Learned estimates of DFT results:

Calculations on a ZrGa contact to AlGaN2(0001) with ML-r2SCAN with HSE06 band edges (remark: this method failed a lab check) yield an n-type SBH of 1.00 eV.
With ML-r2SCAN meta-GGA, we obtain for the TaNi12Al3(411) surface (space group Im-3m, #229) a vacuum work function of 4.70 eV.
With ML-r2SCAN meta-GGA, we obtain for NaYZn2F8 (space group I422) a conduction-band effective mass of 0.58 m_0.
With ML-GGA-PBEsol, we obtain for Ba6SbSe4 (space group Cmcm) a bulk resistivity at room temperature of 120 μΩ·cm.